Q: What does ML-r2SCAN+rVV10 and r2SCAN give for YBiS<sub>3</sub> (space group P-1, triclinic)?
A: The m<sub>pol</sub> (holes) is 1.28 m₀.

Q: What does ML-r2SCAN+rVV10 and r2SCAN give for ordered BaSe<sub>0.8</sub>Te<sub>0.2</sub> (space group Immm, orthorhombic)?
A: The m<sub>pol</sub> (holes) is 1.10 m₀.

Task: estimate the ML-r2SCAN+rVV10 and r2SCAN result for SrCaCdAsP (space group Cmc2<sub>1</sub>, orthorhombic).
Answer: m<sub>pol</sub> (holes) 0.45 m₀

Task: estimate the ML-r2SCAN meta-GGA result for Sr<sub>3</sub>B<sub>2</sub>O<sub>6</sub> (space group I4/mmm, tetragonal).
Answer: m<sub>pol</sub> (holes) 5.6 m₀

Q: What does ML-r2SCAN+rVV10 and r2SCAN give for Bi4O3Se3 (space group R3m)?
A: The m<sub>pol</sub> (holes) is 1.13 m₀.

Q: What does ML-r2SCAN+rVV10 and r2SCAN give for Cu7PSe6 (space group Pnma)?
A: The m<sub>pol</sub> (holes) is 1.07 m₀.

Q: What does ML-r2SCAN+rVV10 and r2SCAN give for MnTiS<sub>4</sub> (space group R-3m, rhombohedral)?
A: The m<sub>pol</sub> (holes) is 0.61 m₀.

Q: What does ML-r2SCAN+rVV10 and r2SCAN give for CsAuSi2Cl6 (space group Pa-3)?
A: The m<sub>pol</sub> (holes) is 6.9 m₀.

Q: What does ML-r2SCAN+rVV10 and r2SCAN give for SrSeS2 (space group P-421m)?
A: The m<sub>pol</sub> (holes) is 2.50 m₀.

Q: What does ML-r2SCAN meta-GGA give for Ca3MgH6I2 (space group P-3m1)?
A: The m<sub>pol</sub> (holes) is 0.63 m₀.

Task: estimate the ML-r2SCAN+rVV10 and r2SCAN result for cesium sodium bismuth chloride (Cs<sub>2</sub>NaBiCl<sub>6</sub>) (space group Fm-3m, cubic).
Answer: m<sub>pol</sub> (holes) 6.9 m₀

Task: estimate the ML-r2SCAN meta-GGA result for BaYO2I (space group Cmcm, No. 63).
Answer: m<sub>pol</sub> (holes) 4.0 m₀

Q: What does ML-r2SCAN+rVV10 and r2SCAN give for ZnIn2Te2S2 (space group C2)?
A: The m<sub>pol</sub> (holes) is 0.43 m₀.

Task: estimate the ML-r2SCAN meta-GGA result for strontium lutetium oxide (SrLu<sub>2</sub>O<sub>4</sub>) (space group Fd-3m, cubic).
Answer: m<sub>pol</sub> (holes) 5.9 m₀

Q: What does ML-r2SCAN+rVV10 and r2SCAN give for KSi (space group P212121)?
A: The m<sub>pol</sub> (holes) is 2.06 m₀.

Q: What does ML-r2SCAN+rVV10 and r2SCAN give for GaGeS (space group R-3m)?
A: The m<sub>pol</sub> (holes) is 0.42 m₀.

Task: estimate the ML-r2SCAN+rVV10 and r2SCAN result for Ba<sub>3</sub>B<sub>2</sub>S<sub>6</sub> (space group C2/c, monoclinic).
Answer: m<sub>pol</sub> (holes) 3.8 m₀

Q: What does ML-r2SCAN meta-GGA give for YP<sub>2</sub>H<sub>3</sub>O<sub>8</sub> (space group P-1, triclinic)?
A: The m<sub>pol</sub> (holes) is 18.0 m₀.

Task: estimate the ML-r2SCAN+rVV10 and r2SCAN result for C<sub>8</sub>H<sub>5</sub>FeNO<sub>2</sub>S (space group P-1, triclinic).
Answer: m<sub>pol</sub> (holes) 14.9 m₀

Q: What does ML-r2SCAN meta-GGA give for ordered MgS<sub>0.125</sub>Se<sub>0.875</sub> (space group F-43m, cubic)?
A: The m<sub>pol</sub> (holes) is 2.38 m₀.

Q: What does ML-r2SCAN+rVV10 and r2SCAN give for GaSiSe (space group R-3m, rhombohedral)?
A: The m<sub>pol</sub> (holes) is 0.335 m₀.

Task: estimate the ML-r2SCAN+rVV10 and r2SCAN result for PdS<sub>3</sub> (space group P-1, triclinic).
Answer: m<sub>pol</sub> (holes) 0.91 m₀

Q: What does ML-r2SCAN meta-GGA give for ScAlP2 (space group P-4m2)?
A: The m<sub>pol</sub> (holes) is 0.87 m₀.